Surrogate-model predictions

{"compound": "P4/mmm K2PtCl4(111) on R-3m RbTmS2(10-11)", "method": "ML-estimated r2SCAN+rVV10", "work of separation [J/m^2]": 0.55}